Estimates, from a fitted model

For each compound: ML-estimated static dielectric constant; ML-estimated thermal conductivity [W/mK]; ML-estimated energy gap [eV]
GdMn7As6PO27, 9.8 3.03 3.48
SrSiS3, 9.5 1.22 4.02
oxygen monofluoride (OF), 3.43 2.27 5.01
Sr4LuAs3O10, 11.0 1.41 3.81
Sr4As2CO11, 9.8 1.46 5.21
AlLa6BrO10, 17.2 2.13 5.24
Fe0.97Cr1.03O3, 18.3 10.3 1.73
Ba1.92Ho0.04Ce0.04MgGe2O6.95S0.05, 8.8 1.98 5.04
Al0.6In0.4N, 10.3 22.0 3.23
HfAg2C3O9, 11.6 1.30 3.91
Ba3Ta2CuO9 (P-3m1), 26.9 2.50 2.80
Na2TeS3O12 (P21/c), 10.1 1.31 4.14
Cs3NaLa3TbS8, 12.3 1.01 3.50
SrGeSeO6, 9.2 4.90 4.65
BeYbGeO4(OH), 10.7 4.56 4.13
NdLuO3, 24.0 2.43 5.43
Ca2AlFeAsO3, 18.6 3.35 0.80
NaBeAsO4, 6.1 5.6 5.52
KZr0.95Dy0.05CuTe3, 30.9 0.78 0.42
NaNi(OH)3·3H2O, 6.7 2.02 4.46
Cs2Zr3Bi2O10, 47.7 1.22 3.26
SrHf0.91Ti0.09O3, 33.4 3.96 4.89
Li4C3O5, 6.0 4.15 4.67
SmRuTaO6, 25.6 2.82 1.00